ML-DFT (r2SCAN) predicts that the (112) facet of Li4Tl3Pb (#139) has a work function of 3.5 eV.

ML-r2SCAN+rVV10 gives a film of P63/mmc GaSe (0001) on P21/m ZrS3 (001) (remark: this method failed a lab check) a work of separation of 0.2 J/m².

ML-r2SCAN+D3 gives amorphous As–Sb–Se (15 at.% As, 20 at.% Sb and 65 at.% Se) (remark: a learned potential made the glass) a formation energy of -0.1 eV/atom.

ML-r2SCAN with HSE06 band edges gives Al on Ta's site in Na2Ta2NiSn2RuPb2 (C2/c) (in the growth that favours it most) (remark: further charges may be stable) a formation energy with Fermi level in mid gap of 1.1 eV.

ML-DFT (r2SCAN) predicts that ScVRh2Sb2 (#22) has a shear modulus of 57 GPa.

ML-r2SCAN+rVV10 predicts that the (10-1) facet of CoHf2O5 (#11) (from the bulk band edges) has an ionization energy of 5.6 eV.

ML-DFT (r2SCAN) gives the (012) facet of YScO2Se (#11) (from the bulk band edges) an ionization energy of 5.5 eV.

ML-r2SCAN+rVV10 with HSE06 band edges predicts that a film of Ru (0001) on andalusite-structured Al2SiO5 (101) has an electron barrier of 2.9 eV.

ML-DFT (r2SCAN) predicts that FeNi2Zn (#225) has a plasma frequency of 6.7 eV.

ML-r2SCAN+rVV10 gives K5SiBi3 (#14) an electron effective mass of 0.25 electron masses.

ML-DFT (r2SCAN) gives a dilute Te solute in Pd (Fm-3m) a heat of solution from its element of -0.8 eV.

ML-r2SCAN with HSE06's shift predicts that amorphous La94Nb6 oxynitride with 10% N (remark: a learned potential made the glass; this method failed a lab check) has an estimated Tauc gap of 3.4 eV.